A fitted model's guesses for materials that may not exist (not calculations)

Q: What does ML-r²SCAN give for the (11-20) facet of TaCo<sub>5</sub>TcAg<sub>5</sub> (P-62m, no. 189)?
A: The surface energy per unit area is 1.37 J/m^2.

Task: estimate the ML-r²SCAN result for Zr<sub>4</sub>O (Pm-3m, no. 221).
Answer: ħω_p 4.67 eV

Q: What does ML-r2SCAN+D3 give for amorphous germanium-antimony-tellurium-sulfur (23 at.% Ge, 6 at.% Sb, 46 at.% Te and 25 at.% S) (remark: a learned potential made the glass)?
A: The estimated bandgap energy with band tails omitted is 1.19 eV.

Q: What does ML-PBEsol give for TiPtGa (P63/mmc)?
A: The resistivity ρ at 300 K is 46.4 μΩ·cm.

Task: estimate the ML-r2SCAN with HSE06 band edges result for TaIr on CdTe(001) (remark: this method failed a lab check).
Answer: Schottky barrier Φ<sub>n</sub> 0.51 eV

Q: What does ML-r²SCAN give for the (10-10) surface of Ti4CrGe3 (P-31m)?
A: The E<sub>vac</sub> − E<sub>F</sub> is 4.73 eV.

Task: estimate the ML-r2SCAN+rVV10 with HSE06 band edges result for a Gd substitutional on Ca (Gd<sub>Ca</sub>) in Ca<sub>2</sub>CdTe<sub>3</sub> (Cc, no. 9) (remark: further charges may be stable; 4f levels left out).
Answer: E(0/+) - E<sub>VBM</sub> 2.57 eV

Task: estimate the ML-PBEsol result for the (010) facet of Sc<sub>3</sub>P<sub>2</sub>Se (Immm, no. 71).
Answer: E<sub>vac</sub> − E<sub>F</sub> 3.51 eV